compound, symmetry, functional, best-axis ρλ [×10⁻¹⁶ Ω m²]
Ag2NbO4, P21/m, ML-DFT (r2SCAN), 33
La2FeNiSi4, Amm2, ML-DFT (r2SCAN), 27